Predictions of a model fitted to DFT for possibly hypothetical materials.

[an ML model of a dielectric-dependent hybrid with spin–orbit coupling] Ba₀.₅Sr₀.₅TiO₃–CaSnO₃ heterointerface grown on GdScO₃(001) (remark: this method failed a lab check): barrier height for electrons going from Ba₀.₅Sr₀.₅TiO₃ to CaSnO₃ = 0.55 eV